Surrogate-model predictions

With ML-estimated r2SCAN+rVV10, we obtain for VIr₃ (100) on NbIr₃ (100) an ideal work of separation (W_sep) of 7.8 J m-2.
With ML-estimated r2SCAN+rVV10, we obtain for Fm-3m Cu(100) on P-421c Pd4Se(001) an ideal work of separation (W_sep) of 3.39 J m-2.